Machine-learning estimates, not calculations

[ML-predicted r2SCAN+rVV10] Sr2Nb2O7 (010) grown on CaO (100): work per unit area to separate the interface into two free surfaces = 0.71 J/m²
[ML-predicted r2SCAN+rVV10] Fm-3m PrH2(111) on Pmn21 WTe2(001): work per unit area to separate the interface into two free surfaces = 0.8 J/m²
[ML-predicted r2SCAN+rVV10] BaZrO3 (110) grown on IrAs3 (110): work per unit area to separate the interface into two free surfaces = 1.15 J/m²
[ML-predicted r2SCAN+rVV10] C (110) (diamond type)–Rh (111) interface (remark: this method failed its lab check): reversible work per unit area to separate the interface into two free surfaces = 5.02 J/m²
[ML-predicted r2SCAN+rVV10] ZrTe (10-11) grown on Sc2C (10-10): work per unit area to separate the interface into two free surfaces = 1.97 J/m²
[ML-predicted r2SCAN+rVV10] Pnma SrRuO3(010) on Pm-3m ScPt3(110): work per unit area to separate the interface into two free surfaces = 2.92 J/m²
[ML-predicted r2SCAN+rVV10] AuSn (10-11) grown on Ag3PS4 (100) (remark: this method failed a lab check: work of separation): work per unit area to separate the interface into two free surfaces = 0.79 J/m²
[ML-predicted r2SCAN+rVV10] Ta2Ni (101) grown on TiN (100): work per unit area to separate the interface into two free surfaces = 3.34 J/m²
[ML-predicted r2SCAN+rVV10] TaB (111) grown on K (110): work per unit area to separate the interface into two free surfaces = 1.04 J/m²
[ML-predicted r2SCAN+rVV10] I4/mcm CuAl2(211) on Fm-3m HgPo(110): work per unit area to separate the interface into two free surfaces = 1.38 J/m²
[ML-predicted r2SCAN+rVV10] Hf2Si (211) grown on Cr5B3 (101): work per unit area to separate the interface into two free surfaces = 5.05 J/m²
[ML-predicted r2SCAN+rVV10] rhombohedral perovskite-structured LaAlO3 (11−20)–Sn (100) interface (remark: this method failed a lab check: a work of adhesion's change between two substrates): reversible work per unit area to separate the interface into two free surfaces = 0.67 J/m²
[ML-predicted r2SCAN+rVV10] Ti3AlN (100) grown on NbO (100): work per unit area to separate the interface into two free surfaces = 4.97 J/m²
[ML-predicted r2SCAN+rVV10] Fm-3m Ni(110) on P63/mmc PtSb(10-11): work per unit area to separate the interface into two free surfaces = 3.06 J/m²
[ML-predicted r2SCAN+rVV10] TaGe2 (10-11) grown on tetragonal MoO2 (001): work per unit area to separate the interface into two free surfaces = 1.81 J/m²
[ML-predicted r2SCAN+rVV10] R-3c Ga2O3(01-12) on I4/mmm Sr4P2O(101): work per unit area to separate the interface into two free surfaces = 1.71 J/m²
[ML-predicted r2SCAN+rVV10] V6C5 (0001) grown on BaMoO3 (111): work per unit area to separate the interface into two free surfaces = 3.63 J/m²
[ML-predicted r2SCAN+rVV10] V8N (110) grown on ThTe (100): work per unit area to separate the interface into two free surfaces = 3.3 J/m²
[ML-predicted r2SCAN+rVV10] RuGe (100) grown on BaGeF6 (01-12): work per unit area to separate the interface into two free surfaces = 0.57 J/m²
[ML-predicted r2SCAN+rVV10] Pmn21 WTe2(001) on Cmcm InI(010) (remark: this method failed a lab check: work of separation): work per unit area to separate the interface into two free surfaces = 0.28 J/m²
[ML-predicted r2SCAN+rVV10] P-6m2 GaSe(0001) on R-3m TlErS2(0001): work per unit area to separate the interface into two free surfaces = 0.18 J/m²
[ML-predicted r2SCAN+rVV10] Y4C5 (110) grown on GeS (100) (remark: this method failed a lab check: work of separation): work per unit area to separate the interface into two free surfaces = 1.26 J/m²
[ML-predicted r2SCAN+rVV10] rhombohedral LaAlO3 (11-20) grown on CaTiO3 (001): work per unit area to separate the interface into two free surfaces = 3.36 J/m²
[ML-predicted r2SCAN+rVV10] LaCu2 (10-11) grown on TiGa3 (001): work per unit area to separate the interface into two free surfaces = 2.42 J/m²
[ML-predicted r2SCAN+rVV10] P63/mmc V2AlC(0001) on P63/mmc AlTi4N3(0001): work per unit area to separate the interface into two free surfaces = 5.63 J/m²
[ML-predicted r2SCAN+rVV10] Fe2P-structured Pd2Si (11−21)–Ir (001) interface (remark: this method has passed no lab check, and failed one on pairs that react): reversible work per unit area to separate the interface into two free surfaces = 4.33 J/m²
[ML-predicted r2SCAN+rVV10] MgF2 (100) grown on LiO (10-12): work per unit area to separate the interface into two free surfaces = 1.58 J/m²
[ML-predicted r2SCAN+rVV10] AgCl (110) grown on KHgF3 (110): work per unit area to separate the interface into two free surfaces = 0.56 J/m²
[ML-predicted r2SCAN+rVV10] tugarinovite-structured WO2 (100)–Sb (0001) interface (remark: this method has passed no lab check, and failed one on pairs that react): reversible work per unit area to separate the interface into two free surfaces = 0.72 J/m²
[ML-predicted r2SCAN+rVV10] P-3m1 MgAl2C2(10-11) on C2/m As2Te3(201): work per unit area to separate the interface into two free surfaces = 0.63 J/m²
[ML-predicted r2SCAN+rVV10] IrGe (001) grown on AgLaOS (001) (remark: this method failed a lab check: work of separation): work per unit area to separate the interface into two free surfaces = 1.76 J/m²
[ML-predicted r2SCAN+rVV10] Ni2Ge (100) grown on PtGe (011): work per unit area to separate the interface into two free surfaces = 2.13 J/m²